Surrogate-model predictions

compound  method  remark  result
YP(100)/As2Te3(001)  estimated r²SCAN+rVV10  this method failed a lab check: work of separation  ideal work of separation (W_sep) 0.59 J/m2
cubic TaN(100)/fcc Co(110)  estimated r²SCAN+rVV10  -  ideal work of separation (W_sep) 2.57 J/m2
Be(10-11)/hexagonal GaN(10-10)  estimated r²SCAN+rVV10  this method failed a lab check: work of separation  ideal work of separation (W_sep) 2.13 J/m2
Li(110) on Mo-ended Mo3Si(001) (A15 structure)  estimated r²SCAN+rVV10  this method has passed no lab check, and failed one on pairs that react  separation work 2.12 J/m2
TiIr3(100)/ErAs(100)  estimated r²SCAN+rVV10  -  ideal work of separation (W_sep) 3.13 J/m2
R-3m KYS2(0001) on Pnnm Bi2O2S(021)  estimated r²SCAN+rVV10  -  ideal work of separation (W_sep) 0.69 J/m2
Sc5Ge3(10-10)/OsP2(001)  estimated r²SCAN+rVV10  this method failed a lab check: work of separation  ideal work of separation (W_sep) 3.61 J/m2
Mo3Ge(111)/AlB2(0001)  estimated r²SCAN+rVV10  -  ideal work of separation (W_sep) 4.08 J/m2
HoS(100)/KSmS2(10-14)  estimated r²SCAN+rVV10  this method failed a lab check: work of separation  ideal work of separation (W_sep) 0.76 J/m2
NbP(001)/Sr4As2O(001)  estimated r²SCAN+rVV10  this method failed a lab check: work of separation  ideal work of separation (W_sep) 1.4 J/m2
Pm-3n V3Sb(100) on Pnma MoO3(100)  estimated r²SCAN+rVV10  this method failed a lab check: work of separation  ideal work of separation (W_sep) 2.57 J/m2
Ti3InN(111)/hexagonal NbN(10-11)  estimated r²SCAN+rVV10  -  ideal work of separation (W_sep) 3.73 J/m2